Surrogate-model predictions for materials that may not exist:

[ML-r²SCAN+rVV10] CuNb2Se4 (space group P3m1), (20-21) surface: work function = 5.0 eV